compound & space group & method & highest plasma frequency ω$_p$ in any direction [eV] \\
\hline
CaHfNi2Ge2 & P63/mmc & ML-r²SCAN & 4.50 \\
La2Ru4Ga5 & Fmmm & ML-r²SCAN & 3.10 \\
YSc2NiAl3Ge2 & Amm2 & ML-r²SCAN & 3.33 \\
MgAu3Sb & Pmmn & ML-r²SCAN & 6.40 \\
CaAu$_2$Zn$_2$In & P$\bar{3}$m1 & ML-r²SCAN & 7.26 \\
La$_3$Ir$_2$B$_4$ & C2/m & ML-r²SCAN & 3.38 \\
Y$_3$Cu$_2$Zn$_9$ & Immm & ML-r²SCAN & 4.54 \\
La4InTe2Se & P2/m & ML-r²SCAN+rVV10 & 2.96 \\
Sc$_2$Au$_3$Al$_5$ & Cmc2$_1$ & ML-r²SCAN & 4.68 \\
Ag$_5$CuSe$_3$ & P4/mbm & ML-r²SCAN & 0.70 \\
La2Pd2Au & C2/m & ML-r²SCAN & 3.31 \\
BaCrRhP$_2$ & I$\bar{4}$m2 & ML-r²SCAN & 3.30 \\
Ho2MgZr12Al4Co2 & Cm & ML-r²SCAN & 2.37 \\
IrCu$_7$Zn$_4$ & P$\bar{1}$ & ML-r²SCAN & 5.81 \\
Sr2Pd2Zn3 & C2/m & ML-r²SCAN & 5.02 \\
Ba$_8$Au$_3$N & C222 & ML-r²SCAN & 1.55 \\
Zr$_3$CoIn & C2/m & ML-r²SCAN & 2.76 \\
Sr$_2$Ti$_2$Nb$_2$GaNiSn$_8$ & Amm2 & ML-r²SCAN & 2.49 \\
Pd$_6$Sb$_2$Se$_3$S & P6$_3$/mcm & ML-r²SCAN+rVV10 & 3.70 \\
La$_4$PdSn$_2$ & P2$_1$/m & ML-r²SCAN & 1.72 \\
Ti$_5$TaSc$_2$ & I4/mmm & ML-r²SCAN & 3.35 \\
KNaSc$_2$Ga & P4/mmm & ML-r²SCAN & 2.26 \\
Pd$_4$Ag$_3$Au$_2$ & C2/m & ML-r²SCAN & 5.72 \\
Tm$_6$TeO$_2$N$_3$ & C2/m & ML-r²SCAN & 3.83 \\